Estimates for ideal, clean interfaces

- Pd₃Sn (111) on an In (101) substrate: ML-estimated r2SCAN+rVV10 work of separation (WoS) 2.2 J/m²
- LaNi₂ (110) on a Pt (111) substrate: ML-estimated r2SCAN+rVV10 work of separation (WoS) 4.1 J/m²